Estimates for ideal, clean interfaces

Within ML-r2SCAN+rVV10, Rh(111) on VSi-ended V3Si(001) (A15 structure) (remark: this method has passed no lab check, and failed one on pairs that react) is found to have an ideal work of separation of 5.79 J m⁻².
Pm-3n V3Sn(110) on P21/m Nb2Se3(10-1) was studied in ML-r2SCAN+rVV10, where its ideal work of separation equals 2.87 J m⁻².
Within ML-r2SCAN+rVV10, an orthorhombic PtGe2(110)/cubic LiAlSi(110) stack (remark: this method failed a lab check: work of separation) is found to have an ideal work of separation of 1.45 J m⁻².
Within ML-r2SCAN+rVV10, a cubic Co(111)/orthorhombic Bi2S3(100) stack (remark: this method failed a lab check: work of separation) is found to have an ideal work of separation of 1.73 J m⁻².
Within ML-r2SCAN+rVV10, a tetragonal BaNb4O6(001)/rhombohedral Ti8C5(01-12) stack is found to have an ideal work of separation of 3.49 J m⁻².
a cubic LaRh2(110)/cubic Ca3PN(110) stack was studied in ML-r2SCAN+rVV10 (remark: this method failed a lab check: work of separation), where its ideal work of separation equals 1.93 J m⁻².
an orthorhombic ZrSi2(001)/orthorhombic GdGaO3(001) stack was studied in ML-r2SCAN+rVV10 (remark: this method failed a lab check: work of separation), where its ideal work of separation equals 1.54 J m⁻².
a cubic RuAl(111)/rhombohedral PdCoO2(0001) stack was studied in ML-r2SCAN+rVV10, where its ideal work of separation equals 4.93 J m⁻².
P213 RhSi(110) on P3221 SiO2(01-11) was studied in ML-r2SCAN+rVV10 (remark: this method failed a lab check: work of separation), where its ideal work of separation equals 1.55 J m⁻².
a hexagonal Ru(0001)/cubic K2SnCl6(111) stack was studied in ML-r2SCAN+rVV10 (remark: this method failed a lab check: work of separation), where its ideal work of separation equals 0.93 J m⁻².
Within ML-r2SCAN+rVV10, an orthorhombic SiSe2(010)/orthorhombic PdP2O6(010) stack is found to have an ideal work of separation of 0.2 J m⁻².
Within ML-r2SCAN+rVV10, a cubic CaS(100)/rhombohedral RbYS2(10-11) stack is found to have an ideal work of separation of 0.32 J m⁻².